Estimates for ideal, clean interfaces

Compound	Method	Remark	Work of separation [J/m^2]
LuPd (111)/Sc3InN (111)	ML-estimated r2SCAN+rVV10	-	2.71
BaAu2O4 (101)/yttrium disilicate (110)	ML-estimated r2SCAN+rVV10	-	1.04
I41/amd Sn(101) on P42/mnm GeO2(100)	ML-estimated r2SCAN+rVV10	this method failed a lab check: work of separation	0.47
tantalum nitride (10-10) (P-6m2)/PdCoO2 (01-15)	ML-estimated r2SCAN+rVV10	-	1.88